Surrogate-model predictions for possibly hypothetical materials (not calculations):

Compound & Space group & Method & Remark & Result \\
\hline
SrAu2·6H2O & P321, No. 150 & ML-r2SCAN+rVV10 & - & mean electron mass 0.63 electron masses \\
a-Si0.54Hf0.46O2 & - & ML-r2SCAN+rVV10 & a learned potential made the glass & formation energy -3.26 eV/atom \\
amorphous Al7Ge6Te53Se34 & - & ML-r2SCAN+rVV10 & a learned potential made the glass & density 5.06 g/cm³ \\
TlY2S3 & P-3m1 & ML-DFT-PBEsol & - & energy of formation -1.72 eV per atom \\